ScTi$_5$Rh$_6$ intermetallic (space group Cmmm)
functional: ML-r²SCAN
unscreened plasma frequency: 4.3 eV

In4Co6Ag2PdSe16 (space group F-43m)
functional: ML-r²SCAN
unscreened plasma frequency: 1.1 eV